According to ML-HSE06 + SOC, the interface of In0.5625Al0.125Ga0.3125As with In0.875Al0.125As, (001) orientation, at the in-plane lattice constant of InP (remark: this method failed a lab check) has an electron barrier from In0.5625Al0.125Ga0.3125As into In0.875Al0.125As of -0.08 eV.

At the ML-DFT (r2SCAN) level, the (0001) surface of MnSiO3 in R-3 shows a γ_surf of 0.87 J m⁻².

At the ML-r2SCAN+rVV10 with HSE06 band edges level, C2/c SrSiO3(10-1) on Fd-3m Ge(100) shows a hole barrier from SrSiO3 into Ge of -4.58 eV.

At the ML-r2SCAN+rVV10 level, KVBr6 (potassium vanadium bromide) in R-3 shows a K0 of 18.2 GPa.

According to ML-HSE06, on the structure from r2SCAN+U, Na4SnO3 (sodium tin oxide) in Cc has a high-frequency relative permittivity of 3.32.

According to ML-DFT (r2SCAN), HfNiPd2 intermetallic in P4/mmm has a plasma energy ħω_p of 2.54 eV.

According to ML-DFT (r2SCAN), RaMnPC2F3 in I-4 (temperature: 300 K) has a lattice contribution to thermal conductivity in the isotopically pure limit of 1.94 W/m·K.

According to ML-hybrid DFT (HSE06), SrCoSb2O7 in P21/c has a high-frequency relative permittivity of 3.70.